ML-DFT-r2SCAN predicts that a neutral missing C atom in C22H18Cl4O4 [C2/m] (under carbon-rich conditions) has a formation enthalpy of 0.2 eV. ML-r2SCAN+rVV10 predicts that La2CaO4 [R-3m] has an effective mass of a hole (m*h) of 2.2 m₀. ML-DFT-r2SCAN gives K6Sb3PdO11 [P-4m2] a predicted bandgap of 0.7 eV. ML-DFT-r2SCAN gives the tantalum–nitrogen anti-site defect pair in AlTa8N5 [I4/m] (charge: 0) a close anti-site pair energy of 6.3 eV. ML-DFT-r2SCAN gives crystalline Nb3Al on amorphous ZrO2 (remark: a learned potential made the glass) a work of separation with slabs frozen at the interface geometry of 3.1 J/m2. ML-r2SCAN+rVV10 with HSE06 band edges predicts that CuPd(110) on CdF2(110) has an n-SBH of 1.1 eV. ML-r2SCAN+rVV10 predicts that FeK8Sb7S16 [C2] has an effective mass of a hole (m*h) of 5 m₀. ML-DFT-r2SCAN gives NiZnAg2O4 [C2/c] a formation energy of -0.8 eV atom⁻¹. ML-r2SCAN+rVV10 gives InI2Cl [C2/m] an effective mass of a hole (m*h) of 1.4 m₀. ML-r2SCAN+D4 predicts that HfY14BaON15 [P4/mmm] has a predicted bandgap of 0.0 eV. ML-DFT-r2SCAN gives Fe5Cd3B4P16 [P1] a G-modulus of 111 GPa. ML-DFT-r2SCAN predicts that Si0.53Y0.38La0.09O1.094N0.447 glass (remark: a learned potential made the glass) has a formation energy E_f of -2.8 eV atom⁻¹. an ML model of the study of a defect (r2SCAN+rVV10, against HSE06's band edges) predicts that Zr on S's site in MgHg2S3 [Imm2] (remark: further charges may be stable) has a mid-gap defect formation energy in the most favourable chemical-potential limit of 3.3 eV. ML-r2SCAN+rVV10 with HSE06 band edges gives As on S's site in Ba2SnS4 [P21/m] (in the growth that favours it most) (remark: further charges may be stable) a defect formation energy with EF halfway between the VBM and CBM of 1.7 eV. ML-r2SCAN with HSE06 band edges gives a LaZn5/GaP(110) stack (remark: this method failed a lab check) an n-SBH of 1.1 eV. ML-DFT-r2SCAN predicts that a Gd/GaN(000-1) stack has an areal energy density of the interface of -2.8 J/m2. ML-r2SCAN+rVV10 predicts that a β-K2SO4(100)/hexagonal MgO(0001)B junction, lattice match 2 (remark: this method failed a lab check) has a work of interfacial separation of 1.0 J/m2. ML-DD-r2SCANH with spin-orbit coupling gives ZnNa2GeSe4 [I-4] a predicted bandgap of 3.3 eV. ML-DFT-r2SCAN gives orthorhombic lithium magnesium nitride a static εr of 13. ML-DFT-r2SCAN predicts that rhodium in ruthenium at 600 K has a grain boundary segregation free energy of -0.2 eV. ML-r2SCAN+rVV10 with HSE06 band edges predicts that Bi-site Sn in bismuth chloride oxide (BiOCl) [P4/nmm] (at the chemical potential limit most favorable to the defect) (remark: further charges may be stable) has a defect formation energy with EF halfway between the VBM and CBM of 0.9 eV. ML-r2SCAN+rVV10 predicts that an orthorhombic SnS(100)/L12 VRh3(100) junction (remark: this method failed a lab check) has a work of interfacial separation of 2.7 J/m2. ML-DFT-r2SCAN gives amorphous Co52Cu29Zr13Nb6 (remark: a learned potential made the glass) a ΔEf of 0.0 eV atom⁻¹. ML-DFT-r2SCAN predicts that the (100) surface plane of Sn2Zr2La3Sb [Cmcm] has a work function of 3.2 eV.